{"formula": "trigonal Sb2Te(0001) on top of cubic Cu2O(111)", "xc": "ML-r2SCAN+rVV10", "remark": "this method failed a lab check", "ideal work of separation (W_sep) [J/m²]": 0.83}
{"formula": "cubic CaF2(110) on top of trigonal SrMg2Bi2(0001)", "xc": "ML-r2SCAN+rVV10", "remark": "this method failed a lab check", "ideal work of separation (W_sep) [J/m²]": 0.79}